Estimates, from a fitted model

Columns: ML-estimated linear thermal expansion coefficient [10⁻⁶/K]; ML-estimated mean atomic volume [Å³]; ML-estimated formation enthalpy [eV/atom]; ML-estimated shear modulus [GPa]; ML-estimated bulk modulus B [gigapascals]
DyMo6Se14Cl11 is 22.5, 26.5, -0.79, 9, 19.0
Cu3Fe2(SiO4)3 is 6.6, 10.56, -2.1, 62, 133
Au2C2 is 12.8, 15.74, 0.56, 34, 82
AsKNa2Se4 is 32.4, 27.6, -0.9, 7.4, 19.8
Cs3K(WO4)2 is 30.8, 21.5, -2.4, 11, 25.1
Tb3AlC is 8.3, 23.1, -0.51, 59, 82
CaFeBO4 is 8.4, 11.04, -2.6, 50, 123
Ni0.79W0.21 is 9.4, 11.69, -0.07, 100, 236
Zn0.25Hg0.75Se is 4.8, 26.9, -0.36, 18, 54
Zr2SCr is 9.5, 17.63, -0.9, 65, 135
Ca2NbN3 is 9.9, 15.24, -1.3, 53, 98
Cu0.7Zn0.3Br is 15.2, 24.1, -0.75, 13, 31.1
NaYTe4O9.95S0.05 is 17.5, 16.21, -1.7, 23, 39.3
VH5 is 25.7, 7.54, 0.07, 19, 24.3
BaO5Pr2S is 13.0, 16.36, -3.1, 43, 93
TaCoGe (F-43m, #216) is 7.3, 15.16, -0.46, 110, 190
SrCo2O4 is 9.4, 11.84, -1.9, 56, 126
Fe0.8Mn0.2 is 11.9, 12.05, 0.01, 80, 140
TmAgS2 is 11.7, 21.9, -1.5, 25, 65
Mg3Mo2CO11 is 11.2, 13.00, -2.3, 33, 67
In3Ga is 28.2, 24.4, -0.04, 8.0, 44.1
TbDyCo (P6/mmm, #191) is 11.8, 23.8, -0.19, 18, 52
TlNbO is 14.3, 16.73, -1.2, 40, 94
Mn7O3 (Pbca, #61) is 16.2, 11.96, -1.1, 61, 111
Li0.03Co0.97O (Fm-3m) is 12.9, 9.59, -1.3, 67, 174
Mg3Sc2(GeO4)3 is 7.3, 10.93, -2.9, 75, 147
RbNd2GdW2O11 is 9.4, 14.22, -3.0, 51, 116
Sb2S2.88O0.12 is 18.2, 24.2, -0.31, 16, 27.0
Ca0.6Cd0.4O is 13.2, 13.44, -2.5, 64, 121
Ti4GeC3 is 8.5, 11.82, -0.9, 140, 194
CoAg2O2 is 13.3, 12.34, -0.68, 31, 128
Tm0.75Fe0.25AsO4 is 6.2, 13.04, -2.4, 44, 111